Approximate values from a learned model for possibly hypothetical materials (not simulated directly)

ML-r2SCAN+rVV10 predicts that amorphous La72Fe28 oxide (remark: a learned potential made the glass) has a density ρ of 6.04 g/cm^3.
an ML model of a learned potential gives non-crystalline silicon aluminum yttrium oxide (Si0.66Al0.21Y0.13O1.83) a density ρ of 2.66 g/cm^3.
ML-DFT (r2SCAN) predicts that Al20Li4O31 (P1, No. 1) has a hole effective mass of 5.6 mₑ.
ML-r2SCAN+rVV10 with HSE06 band edges gives 1L antimonene/nickel monoaluminide (110) (remark: this method failed a lab check) a barrier height ΦBn of 0.67 eV.
ML-r2SCAN+rVV10 gives AsS3Sb(100) (P2_1/c, No. 14) a surface energy γ of 0.20 J m⁻².
ML-DFT (r2SCAN) predicts that PdSiSr (P6_3/mmc, No. 194) has a modulus of rigidity (G) of 24.4 GPa.
ML-r2SCAN+rVV10 predicts that samarium oxysulfide (0001) on lanthanum fluorosulfide (001) (remark: this method failed a lab check) has an interface separation energy of 1.04 J m⁻².
ML-DFT (r2SCAN) gives Hf2Ni9Zn(100) (P4/mmm, No. 123) a work function Φ of 4.44 eV.
ML-DFT (r2SCAN) predicts that a neutral Ni vacancy in Ni2GaPt (Fm-3m) (Ni-rich) has a defect formation energy of 0.50 eV.
ML-HSE06 + SOC predicts that the junction between Al0.875Ga0.125P0.5625Sb0.4375 and SiGe (40.625% Ge), (001) orientation, at the in-plane lattice constant of Si (remark: this method failed a lab check) has a ΔEc (Si0.59375Ge0.40625 relative to Al0.875Ga0.125P0.5625Sb0.4375) of 0.09 eV.
ML-r2SCAN+rVV10 predicts that amorphous P23Se52Ga25 (remark: a learned potential made the glass) has a density ρ of 4.17 g/cm^3.
ML-DFT (r2SCAN) predicts that AgAl3Y3 (C2/m, No. 12) has a formation energy from the elements of -0.45 eV/atom.
ML-DFT (r2SCAN) gives a TlBi/hafnium oxide stack (remark: a learned potential made the glass; this method failed a lab check) an eWF of 4.10 eV.
ML-DFT (r2SCAN) predicts that Fe12Ge3SiSn8 (Cmcm, No. 63) has a bulk elastic modulus of 103 GPa.
ML-r2SCAN+rVV10 gives Ag3Ho2Sb3 (P4mm, No. 99) (remark: 4f levels left out) an estimated band gap of 0.00 eV.
ML-DFT (r2SCAN) predicts that the a-SiO2/a-HfO2 heterostructure with a ternary oxide interlayer of 50 cation% Be and 50 cation% Y (remark: a learned potential made the glass; this method failed a lab check; the HfO2 is largely crystalline) has a Vt shift of -0.192 V.
ML-r2SCAN+rVV10 with HSE06 band edges predicts that cesium lead fluoride (100) deposited on KErTe2(10-14) (remark: 4f levels left out) has a ΔEv (CsPbF3 relative to KErTe2) of -1.54 eV.
ML-DFT (r2SCAN) predicts that Be3Co3GeLa2 (Pnma, No. 62) has a room-temperature resistivity of 93 uOhm cm.
ML-DFT (r2SCAN) predicts that IrNi5 (P4/mmm, No. 123) has a plasma frequency ωp of 5.80 eV.
ML-r2SCAN+rVV10 predicts that non-crystalline zinc tin hafnium silicon oxide (Zn0.34Sn0.33Hf0.19Si0.14O1.66) (remark: a learned potential made the glass) has a density ρ of 6.34 g/cm^3.
ML-r2SCAN with HSE06 band edges predicts that S vacancy in RhSbS (P213) (remark: further charges may be stable) has a (+1/0) level relative to the valence band maximum of 0.46 eV.
ML-r2SCAN+rVV10 gives lanthanum hafnate (110) on YNiSb(110), lattice match 2 (remark: this method failed a lab check) an interface separation energy of 0.90 J m⁻².
ML-r2SCAN with HSE06 band edges predicts that the Sc_Cd defect in Cd2GeP4Sn (I-4, No. 82) (at the allowed chemical potentials that minimize its formation energy) (remark: further charges may be stable) has a defect formation energy E^f for a mid-gap Fermi level of 1.27 eV.
ML-DFT (r2SCAN) predicts that Ni2SSn (R-3m, No. 166) has a bulk elastic modulus of 106 GPa.
ML-HSE06 + SOC gives the junction between AlGaAs (31.25% Al) and InAlP (37.5% In), (001) orientation, at the in-plane lattice constant of In0.25Al0.75P (remark: this method failed a lab check) a ΔEv (Al0.3125Ga0.6875As relative to In0.375Al0.625P) of 0.71 eV.
ML-r2SCAN+rVV10 gives GaO3Sb (P6_322, No. 182) a bulk elastic modulus of 45.2 GPa.
ML-r2SCAN with HSE06 band edges gives the H_i defect in Ag2GeS4Zn (I-42m, No. 121) (remark: further charges may be stable) a (+1/0) level relative to the valence band maximum of 1.50 eV.
ML-hybrid DFT (HSE06) predicts that O9Pb3Sn2Zr (R3, No. 146) has a high-frequency dielectric constant of 5.09.
ML-r2SCAN+rVV10 with HSE06 band edges gives gallium oxide (0001) (corundum type) covered by iridium(001) a barrier height ΦBn of 1.94 eV.
ML-DFT (r2SCAN) gives Ag8Al2Se (C2/m, No. 12) a plasma frequency ωp of 5.20 eV.
ML-DFT (r2SCAN) predicts that the (110) surface of RuTe2 (Pnnm) (from the bulk band edges) has a valence band maximum below the vacuum level of 4.79 eV.
ML-r2SCAN+rVV10 with HSE06 band edges predicts that silver tetrafluoroaurate (112) deposited on AlInN2(010) [wurtzite (10-10)] has a ΔEv (AgAuF4 relative to AlInN2) of -0.56 eV.